Machine-learning estimates, not calculations

At the ML-predicted HSE06 level, the nearest-neighbour pair of the Al-on-Hf substitution and Re at a site normally held by Hf in m-HfO2 (remark: shallow levels aren't counted) shows a -1/-2 level relative to the VBM of 5.01 eV.

According to ML-HSE06, the F_P substitutional defect and O substituting for P side by side in zinc-blende InP has an association energy for F_P(0) + O_P(0) → F_P–O_P(0) of 0.73 eV.

According to estimated HSE06, Mn at a Ga site paired with a P atom occupying an O site in crystalline InGaZnO4, with Ga and Zn ordered in rows has a fixed-charge binding energy (q = -1) of 0.21 eV.

At the ML-HSE06 level, the C-on-Te substitution immediately neighbouring the Cu interstitial in zinc-blende ZnTe (remark: shallow levels aren't counted) shows a ε(+1/-1) above the valence band maximum of 0.03 eV.

According to ML-estimated HSE06, the +3 state of Cr in interstitial configuration in GeO2 in P42/mnm (rutile) has a migration barrier of 1.32 eV.

According to ML-HSE06, mobile interstitial Bi [+5] in ZnO (wurtzite) has a migration barrier of 1.99 eV.

At the surrogate HSE06 level, interstitial Fe directly beside a single Zn atom replacing Ti in anatase TiO2 shows a binding energy for E_F pinned at the host's own trapped hole's level of 0.45 eV.

At the surrogate HSE06 level, the B_Si-Cd_Si pair in quartz (SiO2) in P3221 shows a binding energy associated with B_Si(0) + Cd_Si(0) → B_Si–Cd_Si(0) of 1.72 eV.

At the ML-HSE06 level, the first-neighbour pair formed by F substituting for O and P at a site normally held by O in Hf0.5Zr0.5O2 in hafnia's polar orthorhombic form, with Hf and Zr in alternate (001) planes (remark: shallow levels aren't counted) shows an energy of the 0/-2 transition above the valence band top of 5.28 eV.

According to estimated HSE06, the O interstitial in the first coordination shell of the Sc_Zr substitutional defect in monoclinic ZrO2 has a pair binding energy at total charge +1 of 0.83 eV.

According to ML-HSE06, the 1NN complex of Ti substituting for C with one Be atom in place of a host C atom in C in Fd-3m (remark: shallow levels aren't counted) has an energy of the -1/-2 transition above the valence band top of 4.83 eV.

At the ML-predicted r2SCAN level, interstitial N atoms, q = 0 in Ga2O3 (β-phase) shows an energy barrier for diffusion (excluding formation) of 1.21 eV.

According to ML-estimated HSE06, a complex of a Ta_Si substitution and a C interstitial in zircon-type HfSiO4 has a binding energy of the pair in charge state -3 of 1.23 eV.

At the ML-HSE06 level, In on Ga's site next to Si on As's site in zinc-blende GaAs shows a binding energy at E_F = the conduction band's bottom of -0.04 eV.

At the estimated HSE06 level, a C_i interstitial next to a F_i interstitial in zinc-blende SiGe in F-43m (an ordered alloy) (remark: shallow levels aren't counted) shows an energy of the 0/-1 transition above the valence band top of 0.5 eV.

At the ML-predicted HSE06 level, interstitial Cd, q = +2 in SrTiO3 (tetragonal) shows a long-range migration barrier of 1 eV.

At the ML-HSE06 level, the C_Mo-Y_Mo pair in 2H-MoS2 in P63/mmc shows a binding energy, neutral complex from neutral partners of 1.13 eV.

According to estimated HSE06, gallium replacing an oxygen atom paired with interstitial lithium in bixbyite In2O3 (remark: shallow levels aren't counted) has a +4/+2 level below the conduction band minimum of 1.02 eV.

At the ML-HSE06 level, the Bi-on-C substitution next to the F-on-C substitution in 4H-SiC in P63mc shows a complex binding energy, Bi_C(-1) + F_C(0) → Bi_C–F_C(-1) of 2.03 eV.

According to estimated r2SCAN, Si(Ca) diffusing via V(Ca) in charge state 0 in CaF2 in Fm-3m (fluorite-type) has a migration barrier of 2.1 eV.

According to ML-predicted r2SCAN, Nb on N moving with a neighbouring V_N in ZrN in Fm-3m (rock-salt) has a migration barrier of 3.92 eV.

At the estimated HSE06 level, the Br_Se substitutional defect directly beside the Mo_W substitutional defect in bulk 2H-WSe2 shows a binding energy of the pair in charge state +1 of -0.04 eV.

At the ML-HSE06 level, Sn on the Ga sublattice and the As_In substitutional defect on neighbouring sites in CuAu-I ordered InGaAs2 in P-4m2 (an ordered alloy) shows a binding energy (positive if they attract) (As_In(+1) + Sn_Ga(+1) → As_In–Sn_Ga(+2)) of -0.21 eV.

According to surrogate HSE06, the Ga_Ge-Cu_i complex in germanium has a Fermi-level-dependent binding energy at mid-gap of 0.41 eV.